Compound & Space group & Functional & Predicted energy gap [eV] \\
\hline
K$_5$Na$_3$In$_2$Sb$_5$Au$_5$ & P2$_1$/c & ML-HSE & 0.99 \\
ordered Na$_{1.5}$Li$_{0.5}$Te & P$\bar{4}$m2 & ML-HSE & 3.02 \\
ordered CuAlGe$_{0.5}$Si$_{0.5}$Te$_4$ & C2 & ML-HSE & 0.81 \\
ordered Mg$_{0.5}$Zn$_{0.125}$Cd$_{0.375}$Te & Pm & ML-HSE & 2.43 \\